These calculated values have been blurred a little, so none is exact.

For the E$_{mig}$ along [0 0 1] of gallium hopping between interstitial positions in orthorhombic disilicon dinitride oxide (Cmc2$_1$, q = +1), approximate r²SCAN yields 0.49 eV.
The approximate r²SCAN+rVV10 with HSE06 band edges result for the band offset CBM(top layer) − CBM(bottom layer) of In2Se3-oct on PtSe2 is about -1.1 eV.
Entry for N on O's site next to a vacancy of In in InGaZnO4 (P2/m, an ordered alloy): approximate HSE metastable double acceptor level (-1/-2) above E$_v$ = 2.50 eV.
For the work of adhesion W$_{ad}$ for rigid separation for an Al$_3$Ni electrode on a-ZrO$_2$ (remark: a learned potential made the glass), the approximate r²SCAN value is 1.84 J/m^2.
Note that the approximate r²SCAN work of adhesion W$_{ad}$ for rigid separation for largely disordered YZr on amorphous ZrO2 with 4.5 O/nm² between them (remark: a learned potential made the glass) is about 4.42 J/m^2.
The approximate r²SCAN (VASP, relaxed) data give the segregation energy E$_{seg}$ from the bulk for the Ga_Si defect coordinated to 2 Ti and 2 Si at site 2 in plane 1 of Si/a-Ti$_{0.50}$Si$_{0.50}$ junction sample 10 as -0.90 eV.
Q: What is the approximate r²SCAN with HSE06 band edges Φ$_{Bn}$ for ZrNi2Ga on InAlAs2(110) (remark: this method failed its lab check)? A: -0.1 eV.
For a system consisting of a nearest-neighbor Si$_\text{Ga}$–Sn$_\text{In}$ pair in CuAu-type In$_{0.5}$Ga$_{0.5}$As (alloy with ordered site occupancy), the approximate HSE association energy (energy released on pairing) for neutral defects is about -0.87 eV.
The entry for a nearest-neighbor S$_\text{O}$–V$_\text{O}$ pair in zinc oxide (ZnO) records the approximate r²SCAN metastable donor level (+1/0) above E$_v$ as about 0.51 eV.
Checked the approximate r²SCAN energy to move the dopant from the silicon interior to the Si$_{0.5}$Ge$_{0.5}$ interior for the Si$_{0.5}$Ge$_{0.5}$/Si(111) heterojunction with Tl on an interfacial Ge or Si site (at a coverage of 1.95 × 10¹⁴ atoms cm⁻²) (remark: the alloy is an ordered stand-in) and got -0.2 eV.
With the approximate HSE functional, the transition level (+1/-1) above E$_v$ for a nearest-neighbor V$_\text{O}$–H$_\text{i}$ pair in magnesium oxide (MgO) (remark: the atom fills the vacancy; at or just beyond a band edge in HSE06) works out to about 6.85 eV.
The entry for a nearest-neighbor V$_\text{O}$–V$_\text{O}$ pair in wurtzite beryllium oxide (P6$_3$mc) records the approximate HSE double donor level (+2/+1) above E$_v$ as about 4.2 eV.
The association energy (energy released on pairing) for neutral defects obtained with approximate HSE for a nearest-neighbor Si$_\text{Hf}$–Zr$_\text{Hf}$ pair in hafnium oxide (HfO$_2$) (Pca2$_1$) is 0.10 eV.
In this work, the work of adhesion W$_{adh}$ for rigid separation for monolayer GaTe on Ti3C2Cl2 at the approximate r²SCAN+rVV10 level is about 0.0 J/m^2.
The segregation energy from bulk Si obtained with approximate r²SCAN for the Si$_{0.75}$Ge$_{0.25}$/Si(110) heterojunction with Al on an interfacial Ge or Si site (at a coverage of 1.19 × 10¹⁴ atoms cm⁻²) (remark: the alloy is an ordered stand-in) is about -0.13 eV.
Based on approximate r²SCAN, the change in the band offsets of Al$_{0.5}$Ga$_{0.5}$As relative to GaAs for Sc substituting for Al or Ga at the Al$_{0.5}$Ga$_{0.5}$As/GaAs(001) interface (at a coverage of 1.56 × 10¹⁴ atoms cm⁻²) is estimated at about 0.05 eV.
As for a nearest-neighbor Si$_\text{Hf}$–Li$_\text{i}$ pair in monoclinic hafnium oxide, the association energy (energy released on pairing) for neutral defects with approximate HSE comes out at 1.6 eV.
